Properties predicted by machine learning for possibly hypothetical materials (not first-principles results):

- orthorhombic PtIr2Ni [Pmm2]: ML-r2SCAN meta-GGA predicted bandgap 0.0 eV
- triclinic Au5NiGa3La3O5 [P-1]: ML-r²SCAN+rVV10 shear modulus 31 GPa
- Cu(110)/1L arsenene: ML-r²SCAN+rVV10 ideal work of separation (unrelaxed) 1.3 J m⁻²
- monoclinic SnSr2Se3 [C2/c]: ML-r²SCAN+rVV10 effective mass of electrons 0.3 m_e
- AuSn(10-11) [P6_3/mmc]/GeS(100) [Pnma] stack: ML-r²SCAN+rVV10 (remark: this method failed a lab check) work of separation 0.7 J m⁻²
- tetragonal Zn7Cu4PdCo4Ge2 [P4/mmm]: ML-r2SCAN meta-GGA predicted bandgap 0.0 eV
- junction between PbZr0.5Hf0.5O3 and KTa0.25Nb0.75O3 on SrSnO3(001): an ML model of a dielectric-dependent hybrid + spin-orbit coupling (remark: this method failed a lab check) valence band offset (PbZr0.5Hf0.5O3 relative to KTa0.25Nb0.75O3) 0.7 eV
- Er4Ni2InGe4 [C2/m]: ML-r2SCAN meta-GGA ρ(300 K) 48 μΩ·cm